Machine-learning estimates, not calculations

formula & space group & case & functional & remark & result \\
\hline
wurtzite AlN & - & nearest-neighbor pair of an oxygen atom at an interstitial site and an iron interstitial & ML-predicted HSE06 & shallow levels aren't counted & distance of the +2/+1 level below the conduction band 4.4 eV \\
zinc-blende GaSb & - & Cl atom occupying a Sb site beside C on the Sb site & surrogate HSE06 & shallow levels aren't counted & 0/-1 thermodynamic level below the CBM 0.17 eV \\
crystalline InGaZnO4, with Ga and Zn ordered in rows & - & one Ga atom in place of a host In atom as a nearest neighbour of the B-on-In substitution & ML-HSE06 & shallow levels aren't counted & energy of the +1/0 transition below the conduction band bottom 2.45 eV \\
alpha-quartz SiO2 & P3221 & Li substituting for Si adjacent to Li substituting for Si & estimated HSE06 & shallow levels aren't counted & -5/-6 thermodynamic level below the CBM 2.1 eV \\
c-silicon & - & vanadium interstitial complexed with Ga at a substitutional site & ML-HSE & shallow levels aren't counted & donor level (+1/0) below E$_c$ 0.26 eV \\
β-Ga2O3 & - & Mo_Ga-Mo_Ga pair & ML-estimated HSE06 & shallow levels aren't counted & ε(+2/+1) measured down from the conduction band edge 1.46 eV \\
rutile (TiO2) & - & Al on the Ti site paired with substitutional W on the Ti sublattice & estimated HSE06 & shallow levels aren't counted & 0/-1 level below the conduction band minimum 0.22 eV \\
4H-SiC & - & nearest-neighbour configuration of a single F interstitial and the Ta-on-C substitution & ML-HSE06 & shallow levels aren't counted & depth of the +1/0 level below the CBM 2.27 eV \\
monoclinic HfO2 & - & complex of Sn replacing a Hf atom and a Co interstitial & surrogate HSE06 & shallow levels aren't counted & CBM-referenced depth of ε(+1/0) 1.76 eV \\
Hf0.5Zr0.5O2 in hafnia's polar orthorhombic form, with Hf and Zr in alternate (001) planes & - & first-neighbour pair formed by substitutional Na on the Hf site and C substituting for Hf & ML-HSE06 & shallow levels aren't counted & transition level below conduction band (-5/-7) 0.13 eV \\
rhombohedral LaAlO3 & - & Si_La-Zn_Al complex & ML-HSE06 & shallow levels aren't counted & +2/+1 level below the conduction band minimum 4.84 eV \\
monoclinic ZrO2 & - & Hf-on-Zr substitution and P substituting for O on neighbouring sites & ML-predicted HSE06 & shallow levels aren't counted & +2/-1 level below the conduction band minimum 2.69 eV \\
rutile SnO2 & P42/mnm & interstitial C next to interstitial Cu & ML-HSE06 & shallow levels aren't counted & CBM-referenced depth of ε(0/-1) 0.04 eV \\